Values estimated by a neural network for real and hypothetical materials

Calculations on Nb3CAs (Cmcm, no. 63) with ML-r2SCAN yield a reflectance at a wavelength of 633 nm of 56.3 %.
Calculations on NbRuRhPt (Pmmm, no. 47) with ML-r2SCAN yield a reflectance at a wavelength of 633 nm of 65.7 %.